Estimates from a network trained on simulations for known or invented materials (not simulated directly)

## Ni12YO6 in Cmc21, no. 36
ML-DFT (r2SCAN) results
resistivity times mean free path along best axis: 33.5 ×10⁻¹⁶ Ω m²